ML estimates for known or invented materials.

We ran ML-r²SCAN+rVV10 on amorphous Ti–C–H (11 at.% Ti, 39 at.% C and 50 at.% H, ρ = 2.298 g/cm³) (remark: a learned potential made the glass) and found that its modulus of elasticity is 222 GPa. We ran ML-r2SCAN on amorphous Hf54Sc35Al11 oxynitride with 22% N (remark: a learned potential made the glass) and found that its total dielectric constant (electronic + ionic) is 20.8.